| formula | space group | functional | lowest plasma frequency ω_p [eV] |
|---|---|---|---|
| Y₁₂SiGe₂RhS₇ | Cm, No. 8 | ML-r²SCAN | 1.47 |
| VNbMn2 | P4/mmm | ML-r²SCAN | 5.06 |
| Zr₅TiGe₄ | P4/mmm, No. 123 | ML-r²SCAN | 1.87 |
| BaIn₂Ge | Cmcm, No. 63 | ML-r²SCAN | 1.93 |